Surrogate-model predictions

At the surrogate HSE06 hybrid DFT level, Va_Si-mediated Fe_Si diffusion in 3C-silicon carbide (charge state -1) shows a migration barrier of 4.16 eV.